# Surrogate-model predictions for possibly hypothetical materials (not calculations)

Calculations on amorphous As63Ta23Al14 oxynitride with 33% N with ML-DFT-r2SCAN (remark: a learned potential made the glass) yield an estimated energy gap including band tails of 2.39 eV.
Calculations on YSiON glass (19.9 at.% Y, 19.9 at.% Si, 40.9 at.% O and 19.2 at.% N) with ML-DFT-r2SCAN (remark: a learned potential made the glass) yield an estimated energy gap including band tails of 3.48 eV.
With ML-DFT-HSE06, we obtain for SiLaON glass (32.9 at.% Si, 2.1 at.% La, 57.2 at.% O and 7.8 at.% N) (remark: a learned potential made the glass) an estimated energy gap including band tails of 4.91 eV.
With ML-DFT-r2SCAN, we obtain for silicon strontium oxide glass (Sr/(Si+Sr) = 0.43) (remark: a learned potential made the glass) an estimated energy gap including band tails of 4.28 eV.
With ML-DFT-HSE06, we obtain for Si–As–Sb glass (46 at.% Si, 18 at.% As and 36 at.% Sb) (remark: a learned potential made the glass) an estimated E$_{g}$ (without band tails) of 1.54 eV.
Calculations on tantalum silicon aluminum oxide glass (Si/(Ta+Si+Al) = 0.27, Al/(Ta+Si+Al) = 0.24) with ML-DFT-HSE06 (remark: a learned potential made the glass) yield an estimated energy gap including band tails of 4.84 eV.
With ML-r²SCAN+D3, we obtain for Sb–Te–S glass (20 at.% Sb, 14 at.% Te and 66 at.% S) (remark: a learned potential made the glass) an estimated E$_{g}$ (without band tails) of 1.20 eV.
Calculations on SrSiYON glass (26.1 at.% Sr, 16 at.% Si, 3.7 at.% Y, 35.8 at.% O and 18.5 at.% N) with ML-DFT-HSE06 (remark: a learned potential made the glass) yield an estimated energy gap including band tails of 3.15 eV.
With ML-DFT-HSE06, we obtain for amorphous Si72Y28 oxide (remark: a learned potential made the glass) an estimated energy gap including band tails of 5.86 eV.
Calculations on Ge–As–Te glass (3 at.% Ge, 6 at.% As and 91 at.% Te) with ML-DFT-HSE06 (remark: a learned potential made the glass) yield an estimated E$_{g}$ (without band tails) of 1.13 eV.
With ML-DFT-r2SCAN, we obtain for SiMgSrON glass (21.1 at.% Si, 16.2 at.% Mg, 3.2 at.% Sr, 55.3 at.% O and 4.2 at.% N) (remark: a learned potential made the glass) an estimated energy gap including band tails of 3.76 eV.
Calculations on Ge–Sb–Te–Se glass (25 at.% Ge, 9 at.% Sb, 62 at.% Te and 4 at.% Se) with ML-r²SCAN+D3 (remark: a learned potential made the glass) yield an estimated E$_{g}$ (without band tails) of 0.95 eV.
With ML-DFT-r2SCAN, we obtain for titanium scandium silicon oxide glass (Sc/(Ti+Sc+Si) = 0.36, Si/(Ti+Sc+Si) = 0.27) (remark: a learned potential made the glass) an estimated energy gap including band tails of 3.19 eV.
Calculations on As–Sb–Se–S glass (13 at.% As, 9 at.% Sb, 45 at.% Se and 33 at.% S) with ML-DFT-HSE06 (remark: a learned potential made the glass) yield an estimated E$_{g}$ (without band tails) of 2.09 eV.
With ML-DFT-HSE06, we obtain for amorphous Al56Si25Y19 oxide (remark: a learned potential made the glass) an estimated energy gap including band tails of 5.51 eV.
With ML-DFT-HSE06, we obtain for AlSiLaON glass (16.8 at.% Al, 15.3 at.% Si, 6.1 at.% La, 55.6 at.% O and 6.2 at.% N) (remark: a learned potential made the glass) an estimated energy gap including band tails of 4.75 eV.
With ML-DFT-HSE06, we obtain for silicon strontium oxide glass (Sr/(Si+Sr) = 0.16) (remark: a learned potential made the glass) an estimated energy gap including band tails of 5.47 eV.
With ML-r²SCAN+D3, we obtain for Ge–As–Te–S glass (11 at.% Ge, 9 at.% As, 26 at.% Te and 54 at.% S) (remark: a learned potential made the glass) an estimated E$_{g}$ (without band tails) of 1.54 eV.
Calculations on SiLiON glass (28.9 at.% Si, 14.9 at.% Li, 38.2 at.% O and 18 at.% N) with ML-DFT-HSE06 (remark: a learned potential made the glass) yield an estimated energy gap including band tails of 4.50 eV.
Calculations on silicon yttrium oxide glass (Y/(Si+Y) = 0.42) with ML-DFT-r2SCAN (remark: a learned potential made the glass) yield an estimated energy gap including band tails of 4.68 eV.
Calculations on aluminum scandium tantalum silicon oxide glass (Sc/(Al+Sc+Ta+Si) = 0.33, Ta/(Al+Sc+Ta+Si) = 0.15, Si/(Al+Sc+Ta+Si) = 0.08) with ML-DFT-HSE06 (remark: a learned potential made the glass) yield an estimated energy gap including band tails of 5.22 eV.
With ML-DFT-HSE06, we obtain for silicon aluminum strontium oxide glass (Al/(Si+Al+Sr) = 0.4, Sr/(Si+Al+Sr) = 0.07) (remark: a learned potential made the glass) an estimated energy gap including band tails of 5.64 eV.
Calculations on scandium aluminum silicon oxide glass (Al/(Sc+Al+Si) = 0.17, Si/(Sc+Al+Si) = 0.13) with ML-DFT-r2SCAN (remark: a learned potential made the glass) yield an estimated energy gap including band tails of 4.16 eV.
With ML-DFT-HSE06, we obtain for Si–As–Te–Se glass (13 at.% Si, 41 at.% As, 26 at.% Te and 20 at.% Se) (remark: a learned potential made the glass) an estimated E$_{g}$ (without band tails) of 1.80 eV.
Calculations on amorphous Si7Ga5Sb75Se13 with ML-DFT-HSE06 (remark: a learned potential made the glass) yield an estimated E$_{g}$ (without band tails) of 1.27 eV.
With ML-r²SCAN+D3, we obtain for Ga–Ge–Sb–Te glass (37 at.% Ga, 21 at.% Ge, 14 at.% Sb and 28 at.% Te) (remark: a learned potential made the glass) an estimated E$_{g}$ (without band tails) of 1.25 eV.
With ML-DFT-HSE06, we obtain for Ge–As–Te–Se glass (25 at.% Ge, 30 at.% As, 10 at.% Te and 35 at.% Se) (remark: a learned potential made the glass) an estimated E$_{g}$ (without band tails) of 1.74 eV.
With ML-DFT-HSE06, we obtain for As–Sb–Te–Se glass (17 at.% As, 3 at.% Sb, 74 at.% Te and 6 at.% Se) (remark: a learned potential made the glass) an estimated E$_{g}$ (without band tails) of 1.21 eV.
Calculations on amorphous Al58Si42 oxynitride with 32% N with ML-DFT-HSE06 (remark: a learned potential made the glass) yield an estimated energy gap including band tails of 4.34 eV.
Calculations on amorphous Ge24Sb18Se58 with ML-DFT-HSE06 (remark: a learned potential made the glass) yield an estimated E$_{g}$ (without band tails) of 1.97 eV.
Calculations on Ga–Ge–Se glass (4 at.% Ga, 39 at.% Ge and 57 at.% Se) with ML-DFT-HSE06 (remark: a learned potential made the glass) yield an estimated E$_{g}$ (without band tails) of 2.05 eV.
With ML-DFT-HSE06, we obtain for silicon strontium aluminum oxide glass (Sr/(Si+Sr+Al) = 0.3, Al/(Si+Sr+Al) = 0.26) (remark: a learned potential made the glass) an estimated energy gap including band tails of 5.38 eV.